A fitted model's guesses for possibly hypothetical materials.

compound	theory	remark	threshold-voltage change (ΔV$_{TH}$) [V]
amorphous SiO$_2$–HfO$_2$ dielectric stack incorporating a layer of Be–Ta–O with cation fractions of 75% Be and 25% Ta	ML-DFT (r2SCAN)	a learned potential made the glass; this method failed a lab check; the HfO2 is largely crystalline	0.103
amorphous SiO2/HfO2 with an oxide layer of 50% Ce and 50% Tl	ML-DFT (r2SCAN)	a learned potential made the glass; this method failed a lab check; the HfO2 is largely crystalline	-0.683